Estimates for ideal, clean interfaces

We ran ML-predicted r2SCAN+rVV10 on Nb(110)/La2SiO5(100) (remark: this method failed a lab check: a work of adhesion's change between two substrates) and found that its ideal work of separation (W_sep) is 1.48 J m-2.